Neural-network predictions for known or invented materials.

When Ti3BeNb4Ir3Ru(001) surface in P-1, No. 2 is calculated with ML-r2SCAN meta-GGA, the E_ads(O) from r2SCAN is -2.55 eV. We ran an ML model of the study of adsorption in HSE06 (starting from r2SCAN's structures) on the (101) surface of barium aluminum oxide (Ba5Al6O14) in P2_1/c, No. 14 and found that its HSE06-calculated fluorine adsorption energy ΔE_F is -0.21 eV. We ran ML-RPBE on the (20-1) surface of Pt5Pd7 intermetallic in C2/m, No. 12 and found that its RPBE adsorption energy of C is 2.01 eV. When the (111) surface of Ca2Th6Zr3Au4 intermetallic in Fmm2, No. 42 is calculated with ML-RPBE, the energy of adsorption of OH (GGA-RPBE) is -2.04 eV. We ran an ML model of the study of adsorption in HSE06+D4 (starting from r2SCAN+rVV10's structures) on the (010) surface of Ti2Be2Cu intermetallic in Cmmm, No. 65 and found that its E_ads(H) from HSE06+D4 is -1.14 eV. We ran ML-RPBE on the (110) surface of Ti4ZnAg2 intermetallic in I4/mcm, No. 140 and found that its RPBE adsorption energy of C is 0.37 eV. We ran ML-RPBE on the (010) surface of Zr2Rh5Mn3 in Cmc21 and found that its RPBE adsorption energy of Cl is -1.60 eV. We ran ML-RPBE on the (11-1) surface of Ba7Sr2Ag2 intermetallic in Cm, No. 8 and found that its energy of adsorption of CO (GGA-RPBE) is -1.11 eV. We ran ML-RPBE on the (011) surface of thulium osmium telluride (Tm4OsTe) in Pnma, No. 62 and found that its energy of adsorption of OH (GGA-RPBE) is -2.32 eV. When the (110) surface of Zr3Be in P42/n is calculated with ML-r2SCAN meta-GGA, the E_ads(F) from r2SCAN is -2.82 eV. When the (310) surface of cobalt manganese telluride (CoMn2Te4) in Fd-3m, No. 227 is calculated with an ML model of the study of adsorption in HSE06+D4 (starting from r2SCAN's structures), the adsorption energy E_ads of CO calculated using HSE06 with the D4 dispersion correction is -0.95 eV. We ran an ML model of the study of adsorption in HSE06 (starting from r2SCAN's structures) on Sb(150) surface in Cmce, No. 64 and found that its HSE06-calculated oxygen adsorption energy ΔE_O is 1.24 eV. When the (11-1) surface of Mn2CoSb3 in P-3m1 is calculated with ML-RPBE, the RPBE adsorption energy of N is 0.70 eV. When the (0001) surface of magnesium niobium oxide (MgNb3O6) in P-62m, No. 189 is calculated with ML-RPBE, the RPBE adsorption energy of C is 4.19 eV. When the (015) surface of osmium iridium oxide (OsIr3O8) in Immm, No. 71 is calculated with ML-RPBE, the energy of adsorption of OH (GGA-RPBE) is -0.11 eV. When the (01-13) surface of La6SeHf5 in P-3m1 is calculated with ML-RPBE, the RPBE adsorption energy of H is -0.83 eV. We ran ML-r2SCAN meta-GGA on the (131) surface of Mo3Fe intermetallic in Cmmm, No. 65 and found that its E_ads(S) from r2SCAN is -3.08 eV. We ran an ML model of the study of adsorption in HSE06+D4 (starting from r2SCAN's structures) on the (11-21) surface of ThPdIn intermetallic in P-62m, No. 189 and found that its E_ads(N) from HSE06+D4 is -2.13 eV. When the (10-1) surface of Sr3Au2Bi2 in C2/m is calculated with ML-RPBE, the RPBE adsorption energy of S is -1.20 eV. We ran ML-RPBE on the (011) surface of tantalum boride (Ta3B) in Pmmm, No. 47 and found that its energy of adsorption of CO (GGA-RPBE) is -2.54 eV. When the (20-21) surface of TlLaSe2 in P63/mmc is calculated with ML-RPBE, the RPBE adsorption energy of O is 0.76 eV. When LiAg2SbSe4(132) surface in I-4, No. 82 is calculated with an ML model of the study of adsorption in HSE06+D4 (starting from r2SCAN+rVV10's structures), the E_ads(C) from HSE06+D4 is 4.43 eV. When the (101) surface of barium hafnium phosphide (BaHfP2) in I4_1/amd, No. 141 is calculated with ML-RPBE, the RPBE adsorption energy of N is 0.13 eV. When the (100) surface of SrSi23 in Pm-3n is calculated with an ML model of the study of adsorption in HSE06 (starting from r2SCAN+rVV10's structures), the HSE06-calculated sulfur adsorption energy ΔE_S is -1.65 eV.